Surrogate-model predictions

Crystal; Method; Remark; Work of interfacial separation [J/m^2]
Cr(110) on CuInO2(01-12); ML-r2SCAN+rVV10; this method failed a lab check: work of separation; 2.7
MnPd(101) on TaN(10-10) (P-62m); ML-r2SCAN+rVV10; -; 3.62
In(110) on SrCaGe(001); ML-r2SCAN+rVV10; this method failed a lab check: work of separation; 1.19
β-Co(100) on AgYTe2(001); ML-r2SCAN+rVV10; this method failed a lab check: work of separation; 1.5